formula  symmetry  functional  remark  result
rhombohedral ZnPdF6(0001) grown on cubic BaSnO3(100), lattice match 2  -  ML-r2SCAN+rVV10  this method failed a lab check  W_sep 1.08 J/m^2
Ti3AsN(130) slab  Cmcm  ML-DFT (r2SCAN)  -  work function φ 3.77 eV